Estimates for ideal, clean interfaces

## cubic Nb3Al2C(110) grown on tetragonal titanium aluminide (101)
ML-estimated r2SCAN+rVV10 results
work of separation: 3.6 J/m²

## cubic neodymium monoselenide (100) grown on hexagonal InGaO3(11-20)
ML-estimated r2SCAN+rVV10 results
remark: this method failed a lab check: work of separation
work of separation: 2.3 J/m²

## hexagonal Hf5Ge3(0001) grown on rock-salt indium monotelluride (111)
ML-estimated r2SCAN+rVV10 results
work of separation: 2.9 J/m²

## P-31m BaSb2O6(10-12) on Immm CsS(101)
ML-estimated r2SCAN+rVV10 results
work of separation: 0.6 J/m²

## cubic lead sulfide (110) grown on orthorhombic rhodium(III) sulfide (001)
ML-estimated r2SCAN+rVV10 results
work of separation: 0.9 J/m²

## rock-salt sodium iodide (110) grown on hexagonal beryllium oxide (11-20)
ML-estimated r2SCAN+rVV10 results
work of separation: 0.3 J/m²

## cubic LaMg2(111) grown on rhombohedral diyttrium carbide (10-14)
ML-estimated r2SCAN+rVV10 results
work of separation: 1.5 J/m²

## hexagonal ruthenium(10-10) grown on rock-salt lithium hydride (100)
ML-estimated r2SCAN+rVV10 results
remark: this method failed a lab check: work of separation
work of separation: 2 J/m²

## cubic TiIr3(100) grown on tetragonal barium calcium tungstate (001)
ML-estimated r2SCAN+rVV10 results
remark: this method failed a lab check: work of separation
work of separation: 2.1 J/m²

## anti-ThCr2Si2-type Gd2BiO2(001) grown on orthorhombic Ba3P4(010)
ML-estimated r2SCAN+rVV10 results
remark: this method failed a lab check: work of separation
work of separation: 1.6 J/m²

## R-3c Cr2O3(0001) on P-4m2 InGaSb2(100) [zincblende (110)]
ML-estimated r2SCAN+rVV10 results
work of separation: 1.1 J/m²

## Ir(111) on KTaO3(110) (cubic perovskite structure)
ML-estimated r2SCAN+rVV10 results
remark: this method failed a lab check: a work of adhesion's change between two substrates
work of separation: 1 J/m²